## Ba3Mo2O7 (#139), neutral oxygen vacancy, O-rich conditions
ML-DFT (r2SCAN) results
defect formation energy: 5.39 eV

## Sr5Mg4Ga4 (#87)
ML-DFT (r2SCAN) results
resistivity at 300 K: 70 μΩ cm

## glassy B43N29H15Ga13 (mass density 2.000 g cm⁻³)
ML-DFT (r2SCAN) results
remark: a learned potential made the glass
static dielectric constant: 7.7

## Rh5Np3(1 0 0) surface (#63)
ML-DFT (r2SCAN) results
work function: 3.49 eV